Rough figures, taken from calculations and perturbed at random

approximate HSE06 hybrid DFT predicts that C incorporated on the O sublattice next to Y incorporated on the Hf sublattice (CO–YHf) in monoclinic hafnium(IV) oxide has a transition level (2-/0) above Ev of 3.32 eV.
approximate HSE06 hybrid DFT predicts that N on O's site next to Sc on Hf's site in HfZrO4 (Pc) (an ordered alloy) has a triple donor level (2+/3+) below Ec of 3.64 eV.
approximate r2SCAN meta-GGA predicts that Hf interstitial migration in 3C-carborundum (F-43m, No. 216) (net charge +4) has a 3D migration energy barrier Em of 2.07 eV.
approximate HSE06 hybrid DFT predicts that Fe incorporated on the Ga sublattice next to S incorporated on the O sublattice (FeGa–SO) in β-gallium sesquioxide (remark: Fe_Ga–S_O(+4) may not be converged) has a transition level (2+/4+) above Ev of 1.21 eV.
approximate r2SCAN meta-GGA gives diffusion of the Ge(Al)-V(Al) complex in aluminium arsenide (doubly negative) a 3D migration energy barrier Em of 2.32 eV.
approximate HSE06 hybrid DFT predicts that a Cd vacancy next to a H interstitial defect (V(Cd)–H(i)) in cadmium(II) telluride has an Eb for (V(Cd)–H(i))′ formed from V(Cd)′′ + H(i)^• (positive if bound) of 1.14 eV.
approximate HSE06 hybrid DFT predicts that S incorporated on the N sublattice next to S incorporated on the N sublattice (SN–SN) in aluminium nitride has an Eb for (S(N)–S(N))′ formed from S(N)^× + S(N)^× + e⁻ (positive if bound) of 0.34 eV.
approximate HSE06 hybrid DFT predicts that Cl incorporated on the S sublattice next to Cl incorporated on the S sublattice (ClS–ClS) in tungstenite (tungsten(IV) sulfide) (P6_3/mmc, No. 194) has an acceptor level (-/0) above Ev of 1.08 eV.